These calculated values have been blurred a little, so none is exact.

The approximate DFT (r2SCAN) prediction for the segregation energy relative to bulk germanium of tellurium occupying the germanium site at the interface of GaAs grown on (001)-oriented germanium (1.55×10¹⁴/cm²) is -0.3 eV.
According to approximate DFT (r2SCAN), the segregation energy relative to bulk germanium for Na as an interstitial at the interface of Si0.5Ge0.5 on Ge(001) (1.55×10¹⁴ per cm²) (remark: the alloy is an ordered stand-in) equals about -0.09 eV.
Entry for Fe_Al or Fe_Ga at the AlAs/GaAs(001) interface (1.56×10¹⁴/cm²): approximate DFT (r2SCAN) ΔE_seg (GaAs bulk → interface) = 0.0 eV.
The ΔE_seg (InP bulk → interface) for Se_As or Se_P at the In0.5Ga0.5As/InP(001) interface (1.43×10¹⁴/cm²), according to approximate hybrid DFT (HSE06), is about -0.06 eV.
In this work, the ΔE_seg (In0.5Ga0.5As bulk → interface) for Cl as an interstitial at the interface of In0.5Ga0.5As on InP(001) (1.43×10¹⁴ per cm²) (remark: a nearly equal site gives another shift) at the approximate DFT (r2SCAN) level is 0.10 eV.
Checked the approximate hybrid DFT (HSE06) ΔE_seg (Si0.25Ge0.75 bulk → interface) for tellurium replacing germanium or silicon at the interface between the Ge layer and the Si0.25Ge0.75(001) substrate (1.59×10¹⁴/cm²) (remark: the alloy is an ordered stand-in) and got about 0.0 eV.
The approximate DFT (r2SCAN) functional places the ΔE_seg (In0.5Al0.5As bulk → interface) for Mg in place of Al or In at the interface of In0.5Al0.5As on InP(001) (1.43×10¹⁴ per cm²) at 0.03 eV.
System: the Si0.5Ge0.5/Si(110) heterojunction with Zn on an interfacial Ge or Si site (1.19×10¹⁴/cm²) (remark: the alloy is an ordered stand-in); functional: approximate DFT (r2SCAN); segregation energy relative to bulk silicon: -0.45 eV.
This section concerns Sb in place of N at the interface of AlN on GaN(0001) (2.85×10¹⁴ per cm²), whose ΔE_seg (AlN bulk → interface) in approximate hybrid DFT (HSE06) is about -1.8 eV.
Modelling N in place of Ge or Si at the interface of Ge on Si(110) (1.59×10¹⁴ per cm²) (remark: another sort of site lies lower) with approximate DFT (r2SCAN), one finds that the segregation energy relative to bulk germanium is -0.54 eV.
In the case of O_i at the Si/Si0.75Ge0.25(001) heterointerface (1.66×10¹⁴/cm²) (remark: the alloy is an ordered stand-in; a nearly equal site gives another shift), the segregation energy relative to bulk silicon from approximate DFT (r2SCAN) is 0.0 eV.
Note that the approximate DFT (r2SCAN) ΔE_seg (Si0.5Ge0.5 bulk → interface) for Be in place of Ge or Si at the interface of Si0.5Ge0.5 on Si(110) (1.19×10¹⁴ per cm²) (remark: the alloy is an ordered stand-in) is 0.09 eV.
The short answer is that the approximate DFT (r2SCAN) segregation energy relative to bulk silicon for Na in an interfacial interstitial site of the Si0.75Ge0.25/Si(001) heterostructure (0.84×10¹⁴/cm²) (remark: the alloy is an ordered stand-in) is -0.16 eV.
Note on Be in place of Al or Ga at the interface of AlN on GaN(0001) (2.85×10¹⁴ per cm²): ΔE_seg (GaN bulk → interface) with approximate DFT (r2SCAN) is -0.07 eV.
At the approximate DFT (r2SCAN) level, the ΔE_seg (GaAs bulk → interface) for H as an interstitial at the interface of In0.5Ga0.5P on GaAs(001) (1.56×10¹⁴ per cm²) is -0.20 eV.
The approximate DFT (r2SCAN) number for the ΔE_seg (GaAs bulk → interface) of Zn_Ga or Zn_In at the In0.25Ga0.75As/GaAs(001) interface (0.78×10¹⁴/cm²) is -0.11 eV.
Evaluating the segregation energy relative to bulk silicon for Cl as an interstitial at the interface of GaP on Si(001) (1.69×10¹⁴ per cm²) with approximate DFT (r2SCAN) gives about 0.03 eV.
The short answer is that the approximate hybrid DFT (HSE06) segregation energy relative to bulk silicon for H in an interfacial interstitial site of the Si0.75Ge0.25/Si(001) heterostructure (1.69×10¹⁴/cm²) (remark: the alloy is an ordered stand-in) is about -0.10 eV.
